Estimated by a model fitted to DFT

At the ML-r2SCAN+rVV10 level, a cubic AcH$_2$ (111)/P-Ti$_3$AlC (110) stack shows a work of separation of 2.02 J/m².

At the ML-r2SCAN+rVV10 level, an orthorhombic Ti$_3$B$_4$ (001)/cubic ScPdSb (110) stack (remark: this method failed a lab check: work of separation) shows a work of separation of 2.39 J/m².

According to ML-r2SCAN+rVV10, a tetragonal ZrAl$_3$ (001)/rhombohedral NaYS$_2$ (0001) stack (remark: this method failed a lab check: work of separation) has a work of separation of 0.29 J/m².

At the ML-r2SCAN+rVV10 level, a rhombohedral perovskite LaCuO$_3$ (10$\bar{1}$4)/tetragonal TaO$_2$ (100) stack shows a work of separation of 3.11 J/m².